Machine-learning estimates, not calculations

Q: What does estimated r2SCAN+rVV10 give for RbCaF3 (110) on a K2S (110) substrate?
A: The W_sep is 0.5 J/m^2.

Q: What does estimated r2SCAN+rVV10 give for LaAsTe (001) on a RuGa2 (001) substrate?
A: The W_sep is 1.5 J/m^2.

Task: estimate the estimated r2SCAN+rVV10 result for BeF2 (10-10) on an InF3 (0001) substrate.
Answer: W_sep 1.1 J/m^2

Q: What does estimated r2SCAN+rVV10 give for NiSi2 (111) on a Ta3B2 (110) substrate?
A: The W_sep is 3.8 J/m^2.